Estimated by a model fitted to DFT

According to ML-estimated HSE06 hybrid DFT, a fluorine–nickel defect pair (F_{O}–Niᵢ) in monoclinic zirconium(IV) oxide (remark: shallow levels aren't counted) has a transition level below conduction band (+1/0) of 0.48 eV.

At the estimated HSE06 hybrid DFT level, a zirconium–vacancy defect pair (ZrZn–VZn) in indium gallium zinc oxide [P2/m] (compositionally ordered alloy) shows a binding energy (positive if they attract) (between neutral defects) of 5.44 eV.

At the ML-estimated HSE06 hybrid DFT level, oxygen hopping between interstitial positions in wurtzite gallium mononitride [P6₃mc] (2- charge state) shows a migration barrier of 1.65 eV.

At the ML-HSE06 hybrid DFT level, a strontium–vacancy defect pair (SrSi–VGe) in zinc-blende Si₀.₅Ge₀.₅ (compositionally ordered alloy) shows a binding energy (positive if they attract) (Fermi level at the conduction band's bottom) of 1.95 eV.

At the surrogate HSE06 hybrid DFT level, a rhenium–yttrium defect pair (ReTi–YTi) in antiferrodistortive strontium titanium trioxide (remark: shallow levels aren't counted) shows a transition level below conduction band (+1/0) of 0.77 eV.

At the surrogate HSE06 hybrid DFT level, an oxygen–lithium defect pair (O_{Si}–Liᵢ) in diamond cubic elemental silicon [Fd3̄m] (remark: shallow levels aren't counted) shows a transition level above valence band (+1/0) of 0.65 eV.

According to estimated HSE06 hybrid DFT, Mg on Ga's site next to Sc on Ga's site in zinc-blende GaAs [F-43m] has a binding energy (positive if they attract) (between neutral defects) of 0 eV.

At the estimated HSE06 hybrid DFT level, an aluminum–potassium defect pair (AlSi–KSi) in alpha-quartz silicon(IV) oxide (remark: shallow levels aren't counted) shows a transition level above valence band (+2/+1) of 0.33 eV.

According to surrogate HSE06 hybrid DFT, Be on La's site next to Ti on La's site in rhombohedral LaAlO3 [R-3c] has a binding energy (positive if they attract) (Be_La(-1) + Ti_La(-1) → Be_La–Ti_La(-2)) of 0.32 eV.

At the ML-HSE06 hybrid DFT level, a nitrogen–cobalt defect pair (N_{O}–Coᵢ) in beta-gallium sesquioxide [C2/m] shows a binding energy (positive if they attract) (N_O(0) + Co_i(+2) → N_O–Co_i(+2)) of 0.26 eV.

According to ML-HSE06 hybrid DFT, a carbon–vacancy defect pair (CGa–VGa) in zinc-blende gallium(III) antimonide (remark: shallow levels aren't counted) has a transition level above valence band (0/-1) of 0.12 eV.

According to ML-estimated HSE06 hybrid DFT, Si on B's site next to interstitial Ni in h-BN [P63/mmc] has a binding energy (positive if they attract) (Si_B(-1) + Ni_i(0) → Si_B–Ni_i(-1)) of 1.44 eV.

According to ML-predicted HSE06 hybrid DFT, a lithium–nickel defect pair (Liᵢ–Niᵢ) in monoclinic hafnium(IV) oxide [P2₁/c] has a binding energy (positive if they attract) (Li_i(+1) + Ni_i(-1) → Li_i–Ni_i(0)) of 0.55 eV.

At the surrogate HSE06 hybrid DFT level, a carbon–hafnium defect pair (CP–HfIn) in zinc-blende indium monophosphide shows a binding energy (positive if they attract) (Fermi level at the conduction band's bottom) of 0.42 eV.

According to ML-predicted HSE06 hybrid DFT, a magnesium–vacancy defect pair (MgZr–VZr) in ordered Hf₀.₅Zr₀.₅O₂ [Pc] (compositionally ordered alloy) has a binding energy (positive if they attract) (Fermi level at the conduction band's bottom) of -0.88 eV.

At the estimated HSE06 hybrid DFT level, Ge on In's site next to interstitial Mn in bixbyite In2O3 [Ia-3] (remark: shallow levels aren't counted) shows a transition level above valence band (+3/+2) of 1.62 eV.